Formula  Space group  Case  Functional  Remark  Result
CsLa4InTe4  P2/m  -  ML-r2SCAN+rVV10  -  predicted band gap 0.00 eV
ZrSr8Si7O24  No. 107  Si and Zr on each other's sites, charge: 0  ML-r2SCAN meta-GGA  -  energy to exchange two nearby atoms 2.72 eV
MoNbGeAs3  No. 8  (20-1) slab  ML-r2SCAN meta-GGA  -  work function 4.85 eV
amorphous Si77B10La8Hf5 oxide  -  -  ML-r2SCAN meta-GGA  a learned potential made the glass  static dielectric constant 5.31
indium silicon tungsten oxide glass (In0.62Si0.2W0.18O1.87)  -  -  ML-r2SCAN with HSE06's shift  a learned potential made the glass; this method failed a lab check  predicted Tauc gap 3.71 eV
Fe3La on an alumina substrate, with 4.5 O/nm² at the interface  -  -  ML-r2SCAN meta-GGA  a learned potential made the glass  unrelaxed work of separation 2.42 J/m²
Ho2HgGeO6  Pmc21  -  ML-HSE06 hybrid DFT  -  static permittivity 14.1
AgZn2GaSe4  I-42m  Al on Zn's site  ML-r2SCAN with HSE06 band edges  further charges may be stable  transition level above valence band (+1/0) 1.83 eV
Na4Li2W3O12  Pnma  -  ML-r2SCAN meta-GGA  -  mean electron mass 6.3 m_e
α-Al (100)/CaF2-type nickel disilicide (110) interface  -  -  ML-r2SCAN+rVV10  this method failed a lab check  work of separation 2.03 J/m²
ZnSe/Al0.5625Ga0.4375As0.0625P0.9375 on GaP(110)  -  -  ML-HSE06+SOC  this method failed a lab check  electron barrier from the first layer into the second -0.10 eV
Ti6SiC4As  No. 187  -  ML-r2SCAN meta-GGA  -  energy of formation -0.93 eV/atom